Neural-network predictions for materials that may not exist (not calculations):

[ML-r2SCAN with HSE06 band edges] NbC on InAs(001) (remark: this method failed a lab check): n-type SBH = -0.51 eV
[an ML model of a dielectric-dependent hybrid + SOC] β-AlIn0.5Ga0.5O3/β-Al0.25In0.5Ga1.25O3 on β-Al0.75Ga1.25O3(010) (remark: this method failed a lab check): electron barrier from β-AlIn0.5Ga0.5O3 into β-Al0.25In0.5Ga1.25O3 = -0.33 eV